Mn3S3Te2O16 (space group P1) by ML-r²SCAN+U shifted to the HSE06 gap => optical birefringence at 589 nm 0.27
BaPd5As2 (space group Cm, #8) by ML-DFT (r2SCAN) => shear-wave speed cs 1.66 km/s
ErNi2Pt2 (space group P1) by ML-DFT (r2SCAN) => interband ε2 at 2 eV 22.6
Na3Sr2TaN4 (space group Pnnm, #58) by ML-r²SCAN shifted to the HSE06 gap => direct absorption edge (α = 10 μm⁻¹) 3.75 eV
Sc2Ti5WN8 (space group C2/m, #12) by ML-DFT (r2SCAN) => cell volume per atom 9.82 Å^3/atom
strontium niobium gallium silicate (Sr3Ga3NbSi2O14) (space group P321, #150) by ML-DFT (r2SCAN) => maximum effective transverse piezoelectric stress constant of a clamped thin film 0.64 C m⁻²
Ag2FeCo2IrAl2 (space group I4/m) by ML-DFT (r2SCAN) => color coordinate L* 79.4
copper(II) metasilicate (CuSiO3) (space group P21/c, #14), T/K = 300 by ML-DFT (r2SCAN) => 90% thermal conductivity accumulation frequency 242 cm⁻¹
Al-ended Nb2AlC(0001) (211 MAX structure)–Ti(0001) interface by ML-r²SCAN+rVV10 (remark: this method failed a lab check) => work of adhesion (lesser of the work of separation and twice the metal surface energy) 4.08 J/m2
Ba2CaCu2ZnO6 (space group P4/mmm), (211) surface, from the bulk band edges by ML-hybrid DFT (HSE06) => electron affinity 2.60 eV
IrAl2Si2 (space group C2/m, #12) by ML-DFT (r2SCAN) => single-crystal elastic constant C12 106 GPa
RuGeTe3 (space group C2/m, #12) by ML-r²SCAN+rVV10 => shear-wave speed cs 2.03 km/s